Learned estimates of DFT results for known or invented materials (not first-principles results).

Y$_6$Cu$_2$SiSnSe$_{14}$ (P2$_1$, #4) | ML-HSE06 | predicted E$_{gap}$: 1.93 eV
Na17HfFe5O18 (Pc) | ML-HSE06 | predicted E$_{gap}$: 3.52 eV
C$_{12}$H$_{11}$VNO$_5$S (P$\bar{1}$, #2) | ML-HSE06 | predicted E$_{gap}$: 2.99 eV
CaMg$_3$Cs$_3$ (R$\bar{3}$, #148) | ML-HSE06 | predicted E$_{gap}$: 0.00 eV
Ba$_7$V$_4$O$_{17}$ (R$\bar{3}$m, #166) | ML-HSE06 | predicted E$_{gap}$: 4.96 eV
K$_6$O$_2$Se (P31m, #157) | ML-HSE06 | predicted E$_{gap}$: 2.36 eV
Gd$_3$YO$_6$ (Ia$\bar{3}$, #206) | ML-GW (G0W0@r²SCAN) | predicted E$_{gap}$: 5.59 eV
Sc$_8$SiTe$_2$S$_{10}$ (P6$_3$/mmc, #194) | ML-HSE06 | predicted E$_{gap}$: 0.26 eV
Bi$_2$PdO$_5$ (C2/c, #15) | ML-HSE06 | predicted E$_{gap}$: 1.28 eV
Y$_6$C$_2$FS$_3$ (C2/m, #12) | ML-HSE06 | predicted E$_{gap}$: 0.00 eV
In$_5$BiSe (P2$_1$/m, #11) | ML-HSE06 | predicted E$_{gap}$: 0.00 eV
TlPb$_2$LaSe$_4$ (P31c, #159) | ML-HSE06 | predicted E$_{gap}$: 1.24 eV
Zn$_2$OTe (P4$_1$2$_1$2, #92) | ML-HSE06 | predicted E$_{gap}$: 1.32 eV
Sr$_4$SiAs$_4$ (P4$_2$/nmc, #137) | ML-HSE06 | predicted E$_{gap}$: 0.99 eV
Mg$_2$GaSbN$_4$ (I$\bar{4}$, #82) | ML-HSE06 | predicted E$_{gap}$: 2.76 eV
CaSb$_4$PbO$_{12}$ (I4/mcm, #140) | ML-HSE06 | predicted E$_{gap}$: 2.80 eV
Rb$_2$SiBr$_6$ (Fm$\bar{3}$m, #225) | ML-HSE06 | predicted E$_{gap}$: 2.54 eV
K$_3$TlF$_4$ (Amm2, #38) | ML-HSE06 | predicted E$_{gap}$: 4.57 eV
ZrCa$_3$O$_6$ (P6$_3$cm, #185) | ML-HSE06 | predicted E$_{gap}$: 4.59 eV
Ba$_6$As$_2$PN (P2$_1$/c, #14) | ML-HSE06 | predicted E$_{gap}$: 1.34 eV
CuTi2S5 (P-31m) | ML-HSE06 | predicted E$_{gap}$: 0.00 eV
MgGa$_2$HfO$_6$ (R3, #146) | ML-HSE06 | predicted E$_{gap}$: 5.56 eV
In$_7$IrVO$_8$ (F$\bar{4}$3m, #216) | ML-HSE06 | predicted E$_{gap}$: 0.88 eV
Sr$_2$ZnS$_3$ (Pnma, #62) | ML-HSE06+D3 | predicted E$_{gap}$: 3.39 eV